ML-r²SCAN+U and HSE06 gives PtFe3Bi8O16 [P-4m2] a refractive index of 2.5.
ML-r²SCAN+U gives a neutral O vacancy in SnWO4 [I41/a] (O-rich) a change of net moment of 0.0 μB.
ML-r2SCAN predicts that TaWCo2 [P4/mmm] has a wavelength (dip in reflectance) of 494 nm.
ML-r²SCAN + spin-orbit coupling gives aluminium hydroxide [R-3] a r2SCAN gap with the coupling of 6.7 eV.